monoclinic Ca4AuIn [P21/m]; ML-r2SCAN meta-GGA; −Re(ε)/Im(ε) at a wavelength of 633 nm 0.69